Estimates from a network trained on simulations for known or invented materials.

compound & symmetry & system & method & remark & result \\
\hline
ordered SrTe$_{0.8}$S$_{0.2}$(013) surface & Immm & from the bulk band edges & ML-r²SCAN+rVV10 & - & E$_{vac}$ − E$_{VBM}$ 4.60 eV \\
PdBi$_{4}$Sc$_{4}$Mg$_{3}$(100) surface & P1 & - & ML-r²SCAN+rVV10 & - & vacuum work function 3.66 eV \\
amorphous La69S27Al4 oxide & - & - & ML-r²SCAN & a learned potential made the glass & energy of formation -3.26 eV atom⁻¹ \\
In$_{4}$AgCs(001) surface & P4/nmm & - & ML-r²SCAN+rVV10 & - & vacuum work function 1.72 eV \\
germanium selenide monolayer/rhodium(111) interface & - & - & ML-r²SCAN+rVV10 & - & unrelaxed work of separation W$_{sep}$ 2.42 J/m^2 \\
Ga$_{7}$ScGd$_{24}$O$_{48}$ & Cm & - & ML-r²SCAN & - & modulus of rigidity 60 GPa \\
HfC on β-Ga2O3(001) & - & - & ML-r²SCAN & - & γ$_{int}$ -1.49 J/m^2 \\
ZnPtHf & P$\bar{6}$2m & - & ML-r²SCAN & - & plasma frequency 3.79 eV \\